Estimates from a network trained on simulations for real and hypothetical materials (not simulated directly)

[ML-HSE06 hybrid DFT] Mg3Rh2H12 [R3]: predicted band gap = 3.94 eV
[ML-r2SCAN meta-GGA] LuFeO3 [C2]: electronic permittivity = 5.36
[ML-r²SCAN+U] AgMn(PO4)2(012) surface [P21/c], from the bulk band edges: ionization energy = 7.98 eV
[ML-r²SCAN+rVV10] AgSrCuSiSe4 [I-4], (211) surface: surface energy = 0.54 J/m²
[ML-r2SCAN meta-GGA] Ag4CdSi2Te7 [C2]: hole mass = 0.60 m_e
[ML-r2SCAN meta-GGA] RbMgInF6 [Imma]: predicted band gap = 5.57 eV
[ML-HSE06+D3] Li2CdGeTe4 [C2/m]: formation energy = -0.53 eV per atom
[ML-r²SCAN+rVV10] Cd8Te7Se [F-43m]: mean linear thermal expansion at 300 K = 4.4 ppm/K